Neural-network predictions (not calculations)

formula	space group	method	real part of the refractive index for E ∥ c at 589 nm
La3GaSe6	Cmc21	ML-r2SCAN+rVV10 shifted to the HSE06 gap	2.80